Neural-network predictions for real and hypothetical materials.

Calculations on the V_Sn defect in cubic Bi2Sn2O7 in #227 with ML-HSE06 (remark: further charges may be stable) yield a transition level ε(-/0) measured from the VBM of 1.00 eV. With ML-HSE06, we obtain for AcHfNbO6 in P21/c a predicted electronic band gap of 5.36 eV. With ML-r2SCAN, we obtain for BaPdF6 in C2/m a conduction-band effective mass of 3.2 m_e. With ML-r2SCAN, we obtain for triclinic K2Ca5B4N8 in #1 a predicted electronic band gap of 2.64 eV. Calculations on the (110) tetragonal FeAl6Au surface in #123 with ML-r2SCAN yield a work function of 4.29 eV. Calculations on the CrB2–AlGaAs2(110) interface with ML-r²SCAN with HSE06 band edges (remark: this method failed a lab check) yield a Schottky barrier to the conduction band of 0.72 eV. With ML-r2SCAN, we obtain for trigonal Sr3CrNb2O9 in #164 a modulus of elasticity in shear of 103 GPa. With ML-r²SCAN with HSE06's shift, we obtain for a-Si-Y-Sr-O (cation ratio Si:Y:Sr = 74:15:11) (remark: a learned potential made the glass; this method failed a lab check) a predicted Tauc optical gap of 6.62 eV. With ML-HSE06 + spin-orbit coupling, we obtain for the junction between MgSe1−xTex (x = 0.0625) and Al0.5Ga0.5As0.125Sb0.875, pseudomorphic on In0.0625Al0.9375As(001) (remark: this method failed a lab check) a valence band offset of MgSe0.9375Te0.0625 with respect to Al0.5Ga0.5As0.125Sb0.875 of -2.24 eV. With ML-r²SCAN with HSE06 band edges, we obtain for the FeZn13–α-Ga2O3(11-20) interface (remark: this method failed a lab check) a Schottky barrier to the conduction band of 0.64 eV. Calculations on the Pm_Cu defect in orthorhombic CuSi2O5 in #51 with ML-DD-RSH-CAM (remark: further charges may be stable; 4f levels left out) yield a transition level ε(0/+) measured from the VBM of 4.62 eV. With ML-r2SCAN, we obtain for the (01-12) surface of Na2Sr7O8 in R-3m a DFT-r2SCAN adsorption energy of atomic fluorine of -0.21 eV. Calculations on a dilute In solute in Ni in Fm-3m with ML-r2SCAN yield a solution energy E_sol (elemental solute reference) of 0.38 eV. Calculations on amorphous germanium-antimony-sulfur (11 at.% Ge, 18 at.% Sb and 71 at.% S) with ML-r²SCAN+rVV10 (remark: a learned potential made the glass) yield an E of 15.9 GPa. With ML-HSE06, we obtain for the Ge_C defect in trigonal TiSiGe2C2O12 in #164 (remark: further charges may be stable) a transition level ε(-/0) measured from the VBM of 4.03 eV. With ML-r²SCAN+rVV10, we obtain for cubic MgLa2S4 in #227 an E_f of -2.18 eV per atom.